Q: What does ML-r²SCAN with HSE06 band edges give for a substitutional F impurity at the O site (FO) in TiZrBa₂O₆ (Fm-3m, No. 225) (growth conditions giving the lowest defect formation energy) (remark: further charges may be stable)?
A: The formation energy for E_F in the middle of the band gap is -1.4 eV.

Task: estimate the ML-r²SCAN with HSE06 band edges result for a Zn-on-Ag antisite defect (ZnAg) in ZnAg₂SiS₄ (I-4, No. 82) (growth conditions giving the lowest defect formation energy) (remark: further charges may be stable).
Answer: formation energy for E_F in the middle of the band gap 0.8 eV

Q: What does ML-r²SCAN+rVV10 with HSE06 band edges give for the Ag vacancy (VAg) in SnAgYS₃ (Pnma, No. 62) (growth conditions giving the lowest defect formation energy) (remark: further charges may be stable)?
A: The formation energy for E_F in the middle of the band gap is 0.0 eV.

Task: estimate the ML-r²SCAN with HSE06 band edges result for interstitial H in Mn2Be3Zn3Te8 (P4/nnc) (in the growth that favours it most) (remark: further charges may be stable).
Answer: formation energy for E_F in the middle of the band gap 1.4 eV

Q: What does ML-r²SCAN with HSE06 band edges give for a substitutional N impurity at the Te site (NTe) in BeTe (F-43m, No. 216) (growth conditions giving the lowest defect formation energy) (remark: further charges may be stable)?
A: The formation energy for E_F in the middle of the band gap is 1.9 eV.

Q: What does ML-r²SCAN with HSE06 band edges give for a substitutional La impurity at the N site (LaN) in C₁₀H₁₅N₃O₂ (C2/c, No. 15) (growth conditions giving the lowest defect formation energy) (remark: further charges may be stable)?
A: The formation energy for E_F in the middle of the band gap is 4.7 eV.

Q: What does ML-r²SCAN with HSE06 band edges give for a native Ru interstitial (Ruᵢ) in Ru₃In₄O₁₂ (P1, No. 1) (growth conditions giving the lowest defect formation energy) (remark: further charges may be stable)?
A: The formation energy for E_F in the middle of the band gap is 2.7 eV.

Task: estimate the ML-r²SCAN with HSE06 band edges result for Au vacancy in Cs3AuSn4 (Pmmn) (in the growth that favours it most) (remark: further charges may be stable).
Answer: formation energy for E_F in the middle of the band gap 0.7 eV